# A fitted model's guesses for known or invented materials (not calculations)

tetragonal Pd14Bi3Nb2Mn3 (P4/nmm, #129) by ML-DFT-r2SCAN -> volume 17.3 Å³/atom
rhombohedral CuP (R-3m, #166) by ML-DFT-r2SCAN -> mean interband ε2 from 800 to 2500 nm 14.2
monoclinic Hg2Ce4N5 (C2/m, #12) by ML-DFT-r2SCAN -> interband ε2 (0.75 eV) 9.8
Cu3Zr4O12 (Im-3) by ML-DFT-r2SCAN -> log moment slope with log volume 0.25
tetragonal MgSr2B3Si4 (P-4m2, #115) by ML-DFT-r2SCAN -> states at Fermi level with spin-orbit coupling 0.224 per eV per atom
SmS2 (P21/c), at 300 K by ML-DFT-r2SCAN -> four phonon percent of heat carrying phonons scattering 4.72
monoclinic Ta2ScGdO8 (P2/c, #13) by ML-r²SCAN and HSE06 -> total infrared intensity 14185 km/mol
monoclinic BaP (C2/m, #12) by ML-r²SCAN and r²SCAN+rVV10 -> ionic permittivity 8.3
cubic KF (Fm-3m, #225) by ML-DFT-r2SCAN -> estimated least direct gap slope with log volume -5.65 eV
tetragonal Pt5ZrLa2 (I4/mmm, #139) by ML-DFT-r2SCAN -> absorption of a small sphere in water (700 to 1350 nm) 4.56 μm²/μm³
ScTa6Ti3Ir6 (P-3m1) by ML-DFT-r2SCAN -> states at Fermi level with spin-orbit coupling 0.453 per eV per atom
orthorhombic AgNi3Zr4 (Pmm2, #25) by ML-DFT-r2SCAN -> interband ε2 (0.5 eV) 78